Source of all values: a machine-learned model estimating the named method's output, not calculations or measurements. Some random noise has been added.

Question: For the nearest-neighbour pair of the Mo-on-Sr substitution and Bi substituting for O in tetragonal SrTiO3, what is the defect-pair binding energy (all species neutral, positive for attraction) in ML-predicted HSE06? Answer: 5.26 eV.
When an extra Ni atom between lattice sites adjacent to Sn substituting for Zr in zircon, ZrSiO4 is treated with ML-predicted HSE06, the neutral-pair binding energy is 1.1 eV.
The ML-predicted HSE06 functional places the binding energy (separated minus paired, all defects neutral) for a single Cl atom replacing S next to Cl occupying one S site in monolayer WS2 at 1.36 eV.
When Si substituting for P immediately neighbouring the Cl-on-P substitution in InP is treated with ML-predicted HSE06, the neutral complex binding energy is 1.56 eV.
Result for a complex of the Sc_i defect and the Sr-on-Zn substitution at nearest-neighbour separation in zinc-blende ZnSe, ML-predicted HSE06 level, binding energy (separated minus paired, all defects neutral): 0.7 eV.
For reference, the ML-predicted HSE06 defect binding energy (pair and separate parts all uncharged, positive means bound) for the 1NN complex of Ni on the Al sublattice with an interstitial Ag atom in α-Al2O3 is 2.31 eV.
When a complex of H occupying one O site and a single Au atom replacing Ge at nearest-neighbour separation in quartz-type GeO2 (remark: all defects neutral) is treated with ML-predicted HSE06, the defect-pair binding energy is 2.91 eV.
System: Y2O3 with a single C interstitial sitting right next to substitutional Ag on the Y site; functional: ML-predicted HSE06; pair dissociation energy (energy needed to split the neutral pair into isolated neutral defects): 3.7 eV.
Question: For the Ru interstitial and the N_O substitutional defect side by side in Y2O3 (Ia-3), what is the pair binding energy (neutral charge states, negative if unbound) in ML-predicted HSE06? Answer: 4.6 eV.
Result for the S_N substitutional defect in the first coordination shell of the Zr_i defect in wurtzite AlN, ML-predicted HSE06 level, defect binding energy (pair and separate parts all uncharged, positive means bound): about -0.4 eV.
With the ML-predicted HSE06 functional, the pairwise binding energy for monoclinic HfO2 containing Zr at an interstitial site and a single W atom replacing Hf as nearest neighbours (remark: all defects neutral) works out to 4.22 eV.
Evaluating the association energy (energy released on pairing, with all species neutral) for the Na_Sr substitutional defect adjacent to interstitial Ta in SrTiO3 (I4/mcm) with ML-predicted HSE06 gives 5.0 eV.
In ML-predicted HSE06, the binding energy (cost of moving the two defects far apart, all species neutral) associated with Ag on the Al sublattice in the first coordination shell of Se substituting for O in Al2O3 (R-3c) is 1.5 eV.
According to ML-predicted HSE06, the pair binding energy (energy of the isolated neutral defects minus that of the neutral pair) for the 1NN complex of interstitial Hf with Pd substituting for Zn in zinc-blende ZnS equals 3.9 eV.
Next is the 1NN complex of Mn at a site normally held by Zr with a vacancy on the O sublattice in ZrSiO4 (remark: all defects neutral), where ML-predicted HSE06 puts the pairwise binding energy at about 3.7 eV.
What does ML-predicted HSE06 give for the complex binding energy (sum of the two neutral formation energies minus that of the neutral pair) of one H atom in place of a host S atom and the As-on-S substitution side by side in bulk 2H-WS2? 0.77 eV.
When one S atom in place of a host As atom paired with a single P atom replacing As at nearest-neighbour distance in AlAs (remark: all defects neutral) is treated with ML-predicted HSE06, the defect-pair binding energy is 0.5 eV.
